## Nb6SbAsN3O3 [P6_3/m]
ML-r²SCAN results
remark: probably metallic, and in good metals electrons carry most of the heat
minimum lattice thermal conductivity: 1.15 W m-1 K-1

## K4U3Sb4H8Pt5 [P2/c]
ML-r²SCAN results
minimum lattice thermal conductivity: 0.459 W m-1 K-1

## Sr4BiAsO [I4mm]
ML-r²SCAN results
minimum lattice thermal conductivity: 0.512 W m-1 K-1

## NdGa8Sb4Os4 [Im-3]
ML-r²SCAN results
remark: probably metallic, and in good metals electrons carry most of the heat
minimum lattice thermal conductivity: 0.747 W m-1 K-1

## NaBF4 [Cmcm]
ML-r²SCAN results
minimum lattice thermal conductivity: 0.96 W m-1 K-1

## ScIrPtAg [I-4m2]
ML-r²SCAN results
remark: probably metallic, and in good metals electrons carry most of the heat
minimum lattice thermal conductivity: 0.780 W m-1 K-1

## Be15Cu11B6C [P3]
ML-r²SCAN results
remark: probably metallic, and in good metals electrons carry most of the heat
minimum lattice thermal conductivity: 2.24 W m-1 K-1

## Ni3CdF8 [Cm]
ML-r2SCAN+U results
minimum lattice thermal conductivity: 1.02 W m-1 K-1

## Gd9Bi6AuO15 [C2/m]
ML-r²SCAN results
remark: probably metallic, and in good metals electrons carry most of the heat
minimum lattice thermal conductivity: 0.603 W m-1 K-1

## RaCo14Sb7N4 [I4/mmm]
ML-r2SCAN+rVV10 results
remark: probably metallic, and in good metals electrons carry most of the heat
minimum lattice thermal conductivity: 0.90 W m-1 K-1

## Ba4Sr4Al5Ga5Cu [P-6m2]
ML-r²SCAN results
remark: probably metallic, and in good metals electrons carry most of the heat
minimum lattice thermal conductivity: 0.474 W m-1 K-1

## La2OSeF2 [R-3m]
ML-r²SCAN results
minimum lattice thermal conductivity: 0.830 W m-1 K-1

## Mg2NBr [R-3m]
ML-r²SCAN results
minimum lattice thermal conductivity: 1.24 W m-1 K-1

## Al3Zn5 [Cmcm]
ML-r²SCAN results
remark: probably metallic, and in good metals electrons carry most of the heat
minimum lattice thermal conductivity: 0.89 W m-1 K-1

## LaFeCuSiSn [P4/nmm]
ML-r²SCAN results
remark: probably metallic, and in good metals electrons carry most of the heat
minimum lattice thermal conductivity: 0.783 W m-1 K-1

## Ba2HgS2F2 [P-4m2]
ML-r²SCAN results
minimum lattice thermal conductivity: 0.531 W m-1 K-1

## V3Se4O6F12 [I222]
ML-r2SCAN+U results
minimum lattice thermal conductivity: 0.671 W m-1 K-1

## BaCoAuSb2 [P4/nmm]
ML-r2SCAN+rVV10 results
remark: probably metallic, and in good metals electrons carry most of the heat
minimum lattice thermal conductivity: 0.524 W m-1 K-1

## HfRhCr2 [P4/mmm]
ML-r²SCAN results
remark: probably metallic, and in good metals electrons carry most of the heat
minimum lattice thermal conductivity: 0.90 W m-1 K-1

## Lu2NbGa8 [P4/mmm]
ML-r²SCAN results
remark: probably metallic, and in good metals electrons carry most of the heat
minimum lattice thermal conductivity: 0.728 W m-1 K-1

## SrRu2Al9 [P3m1]
ML-r²SCAN results
remark: probably metallic, and in good metals electrons carry most of the heat
minimum lattice thermal conductivity: 1.07 W m-1 K-1

## Mg4In3Bi [Pmma]
ML-r²SCAN results
remark: probably metallic, and in good metals electrons carry most of the heat
minimum lattice thermal conductivity: 0.409 W m-1 K-1

## Al3Sb4Te4 [C2/m]
ML-r²SCAN results
minimum lattice thermal conductivity: 0.314 W m-1 K-1

## ReRu3Si4 [R3]
ML-r²SCAN results
remark: probably metallic, and in good metals electrons carry most of the heat
minimum lattice thermal conductivity: 1.25 W m-1 K-1

## Ta2CrTlS8 [Pmm2]
ML-r2SCAN+rVV10 results
minimum lattice thermal conductivity: 0.474 W m-1 K-1

## Gd2InGe6 [C2/m]
ML-r²SCAN results
remark: probably metallic, and in good metals electrons carry most of the heat
minimum lattice thermal conductivity: 0.630 W m-1 K-1

## Te2VO6 [P2_1/c]
ML-r2SCAN+U results
minimum lattice thermal conductivity: 0.792 W m-1 K-1

## KV4O8 [I4/m]
ML-r2SCAN+U results
remark: probably metallic, and in good metals electrons carry most of the heat
minimum lattice thermal conductivity: 1.64 W m-1 K-1

## TlTeSe2 [P-1]
ML-r2SCAN+rVV10 results
minimum lattice thermal conductivity: 0.256 W m-1 K-1

## Ag2MgHfO4 [I-4]
ML-r²SCAN results
minimum lattice thermal conductivity: 0.626 W m-1 K-1

## MgAg5Zn4 [P4/mmm]
ML-r²SCAN results
remark: probably metallic, and in good metals electrons carry most of the heat
minimum lattice thermal conductivity: 0.661 W m-1 K-1

## K5SrTaP4 [Cc]
ML-r2SCAN+rVV10 results
minimum lattice thermal conductivity: 0.446 W m-1 K-1